{"compound": "cubic KF(100) on an orthorhombic PdP2O6(210) substrate", "method": "ML-r2SCAN+rVV10", "remark": "this method failed a lab check", "work of separation W_sep [J/m2]": 0.62}
{"compound": "junction between InGaAs (In content 62.5%) and AlAsSb (Sb content 31.25%), pseudomorphic on In0.75Al0.25As(001)", "method": "ML-HSE06+SOC", "remark": "this method failed a lab check", "conduction-band offset (AlAs0.6875Sb0.3125 minus In0.625Ga0.375As) [eV]": 0.87}
{"compound": "melt-quenched amorphous ZrYAlOx (Zr:Y:Al = 79:14:7)", "method": "ML-r²SCAN", "remark": "a learned potential made the glass", "static relative permittivity": 22.3}
{"compound": "Na2MoO2F4·H2O", "space_group": "P212121", "method": "ML-r2SCAN+rVV10", "remark": "without LO-TO splitting", "maximum zone-center phonon frequency (no LO-TO splitting) [cm^-1]": 3567}
{"compound": "ordered Cs0.5Rb0.5AtO3", "space_group": "Pm", "method": "ML-r²SCAN", "hole effective mass [mₑ]": 0.50}
{"compound": "AsNiO3", "space_group": "P1", "method": "ML-r2SCAN+U", "electron effective mass [mₑ]": 3.5}
{"compound": "MnO12Pb4Zr3", "space_group": "I4mm", "system": "neutral V_{O}, O-rich limit", "method": "ML-HSE", "formation enthalpy [eV]": 4.16}
{"compound": "Cu3VSe4 (copper vanadium selenide)", "space_group": "P-43m", "method": "ML-r2SCAN+rVV10", "hole effective mass [mₑ]": 0.70}
{"compound": "melt-quenched amorphous Sb–Te–Se–S (33 at.% Sb, 21 at.% Te, 37 at.% Se and 9 at.% S)", "method": "ML-r2SCAN+rVV10", "remark": "a learned potential made the glass", "elastic modulus (E) [GPa]": 20.0}
{"compound": "Mg2N9Ti6", "space_group": "Cmc21", "method": "ML-r²SCAN", "predicted band-gap energy [eV]": 0.00}
{"compound": "Sc3In on F-terminated diamond(111)", "method": "ML-r²SCAN", "interfacial energy [J/m2]": -5.39}
{"compound": "CaGeNi2P (001) surface", "space_group": "P4/nmm", "method": "ML-RPBE", "E_ads of CO (RPBE) [eV]": -0.88}
{"compound": "B2O3S3Tl2 (01-15) surface", "space_group": "R-3", "method": "ML-r²SCAN", "ionization potential (IP) [eV]": 5.46}
{"compound": "junction between InSb and Hg0.125Cd0.25Mg0.625Te, pseudomorphic on InSb(001)", "method": "ML-HSE06+SOC", "remark": "this method failed a lab check", "valence-band offset (InSb minus Hg0.125Cd0.25Mg0.625Te) [eV]": 0.98}
{"compound": "GeO2 (germanium dioxide)", "space_group": "P3121", "system": "Na_{i}, at the defect's most favorable μ limit", "method": "ML-r2SCAN with HSE06 band edges", "remark": "further charges may be stable", "formation energy for EF in the middle of the band gap [eV]": -0.74}
{"compound": "Ga3Zn", "space_group": "Cmce", "system": "pair of Zn_Ga and Ga_Zn antisite defects, charge: 0", "method": "ML-r²SCAN", "energy cost of swapping two nearby atoms [eV]": 0.10}
{"compound": "Ca9P2Se6", "space_group": "P-31m", "system": "neutral V_{Se}, Se-rich limit", "method": "ML-r²SCAN", "formation enthalpy [eV]": 4.92}
{"compound": "tetragonal Ta5Si3(110)/orthorhombic Ag5SbS4(010) contact", "method": "ML-r2SCAN+rVV10 with HSE06 band edges", "remark": "this method failed a lab check", "n-type Schottky barrier [eV]": 0.75}
{"compound": "C3H10NO3P", "space_group": "P21", "method": "ML-r²SCAN", "direction-averaged phonon thermal conductivity of the isotopically pure crystal at 300 K from the Boltzmann transport equation with r2SCAN [W m⁻¹ K⁻¹]": 1.64}
{"compound": "Fe24O48PbZn7", "space_group": "P63/mmc", "method": "ML-HSE", "predicted band-gap energy [eV]": 0.15}
{"compound": "Tb3Sc3Mn2In2Se14", "space_group": "P-1", "method": "ML-r²SCAN", "hole effective mass [mₑ]": 1.88}
{"compound": "zirconium in molybdenum at 550 K", "method": "ML-r²SCAN", "Gibbs energy of GB segregation [eV]": -0.63}
{"compound": "Ge3Na4S3Se6", "space_group": "Cmc21", "method": "ML-r2SCAN+rVV10", "predicted band-gap energy [eV]": 1.92}
{"compound": "CuSi3Pb4O11", "space_group": "P21", "system": "(20-1) surface, from the bulk band edges", "method": "ML-r²SCAN", "ionization potential (IP) [eV]": 5.56}
{"compound": "C12H18N4O", "space_group": "P-1", "method": "ML-r2SCAN+rVV10", "electron effective mass [mₑ]": 6.2}
{"compound": "Y2Si2O7", "space_group": "C2/m", "system": "(110) surface", "method": "ML-r2SCAN+rVV10", "ionization potential (IP) [eV]": 6.66}
{"compound": "Ba2Br6Cd (011) surface", "space_group": "P21/c", "method": "ML-r²SCAN", "ionization potential (IP) [eV]": 6.89}
{"compound": "BO5Pb2Tl (100) surface", "space_group": "P2/m", "method": "ML-r²SCAN", "γ_surf [J/m2]": 0.26}
{"compound": "melt-quenched amorphous La-Zr-Hf-O-N (cation ratio La:Zr:Hf = 45:36:19, N/(N+O) = 0.43)", "method": "ML-r2SCAN with HSE06's shift", "remark": "a learned potential made the glass; this method failed a lab check", "predicted Tauc optical gap [eV]": 3.14}
{"compound": "junction between InGaAs (In content 12.5%) and In0.5625Al0.4375As0.75P0.25, pseudomorphic on InP(001)", "method": "ML-HSE06+SOC", "remark": "this method failed a lab check", "conduction-band offset (In0.5625Al0.4375As0.75P0.25 minus In0.125Ga0.875As) [eV]": 0.42}
{"compound": "melt-quenched amorphous Ge–Te–Se (16 at.% Ge, 48 at.% Te and 36 at.% Se)", "method": "ML-r2SCAN+rVV10", "remark": "a learned potential made the glass", "elastic modulus (E) [GPa]": 16.8}
{"compound": "HfNa2O7Si2", "space_group": "P-1", "system": "N_{O}", "method": "ML-DD-RSH-CAM", "remark": "further charges may be stable", "ε(0/-1) − Ev [eV]": 4.09}